Approximate values: calculated results with some random noise added.

At the approximate r2SCAN level, the unrelaxed work of separation for largely disordered Y3Tl on amorphous HfSiO4 (remark: a learned potential made the glass) is about 3.0 J/m2.
For a crystalline Pt gate on a-HfSiO₄, with 4.5 interfacial O atoms per nm² (remark: a learned potential made the glass), the unrelaxed work of separation at the approximate r2SCAN level of theory is 0.79 J/m2.
The approximate r2SCAN value of the unrelaxed work of separation for a crystalline HfNbC₂ gate on a-Al₂O₃, with 2 interfacial O atoms per nm² (remark: a learned potential made the glass) is 3.81 J/m2.
Note on a Sr gate on a-Al₂O₃ (remark: a learned potential made the glass): unrelaxed work of separation with approximate r2SCAN is about 2.3 J/m2.
Note on the Pt(111)–monolayer antimonene interface: unrelaxed work of separation W_sep with approximate r²SCAN+rVV10 is about 1.5 J/m2.
Estimated unrelaxed work of separation W_sep for the Pb(111)–monolayer SnSe interface (approximate r²SCAN+rVV10): about 0.6 J/m2.
We report the approximate r2SCAN unrelaxed work of separation for a largely disordered Ti₃Sc gate on a-Al₂O₃, with 2 interfacial O atoms per nm² (remark: a learned potential made the glass) as about 4.67 J/m2.
For the unrelaxed work of separation of a largely disordered La gate on a-Al₂O₃, with 7 interfacial O atoms per nm² (remark: a learned potential made the glass), approximate r2SCAN yields 3.23 J/m2.
With approximate r2SCAN, the unrelaxed work of separation for a largely disordered AlBe gate on a-HfO₂ (remark: a learned potential made the glass) is about 2.8 J/m2.
The approximate r2SCAN data give the unrelaxed work of separation for a CuW gate on a-Al₂O₃ (remark: a learned potential made the glass) as about 1.5 J/m2.
The unrelaxed work of separation W_sep that approximate r²SCAN+rVV10 assigns to monolayer ZrS3 on Ir(111) (remark: the sheet didn't stay whole) is about 1.73 J/m2.
Question: For a crystalline W₃AlC₄ gate on a-HfSiO₄, with 2 interfacial O atoms per nm² (remark: a learned potential made the glass), what is the unrelaxed work of separation in approximate r2SCAN? Answer: about 2.3 J/m2.
The table lists the approximate r²SCAN+rVV10 unrelaxed work of separation W_sep for the Au(110)–monolayer Bi₂Se₃ interface as 0.63 J/m2.
Density functional theory with approximate r2SCAN puts the unrelaxed work of separation for a crystalline AuRe gate on a-Al₂O₃, with 7 interfacial O atoms per nm² (remark: a learned potential made the glass) at 1.8 J/m2.
